CaMn3As7P14Pb2 in P1 | ML-r²SCAN | total (electronic + ionic) dielectric constant: 26.7
Mg7Sn25Se8S24 in R3m | ML-r²SCAN+rVV10 | total (electronic + ionic) dielectric constant: 55.6
As2O3 in I41 | ML-r²SCAN and r²SCAN+rVV10 | total (electronic + ionic) dielectric constant: 6.7
Ni3In2Nb2MgO12 in P1 | ML-r²SCAN | total (electronic + ionic) dielectric constant: 19.5
Li3LaS3 in R-3 | ML-r²SCAN and r²SCAN+rVV10 | total (electronic + ionic) dielectric constant: 10.4
SnNbGdSr3O9 in P21/c | ML-r²SCAN and HSE06 | total (electronic + ionic) dielectric constant: 25.8
Mg5Se4S in P3121 | ML-r²SCAN and r²SCAN+rVV10 | total (electronic + ionic) dielectric constant: 12.7
Cu3NiPd2O6 in Pmna | ML-r²SCAN | total (electronic + ionic) dielectric constant: 10.8
Ga2S3 in Cmc21 | ML-r²SCAN and r²SCAN+rVV10 | total (electronic + ionic) dielectric constant: 8.9
EuTlPdO3 in R3m | ML-r²SCAN0 | total (electronic + ionic) dielectric constant: 16.3
Mn(WO4)2 in C2/m | ML-r²SCAN+U+rVV10 and HSE06 | total (electronic + ionic) dielectric constant: 11.9
TiCdNa2O4 in C2/c | ML-r²SCAN+U, with HSE06's ε∞ | total (electronic + ionic) dielectric constant: 13.5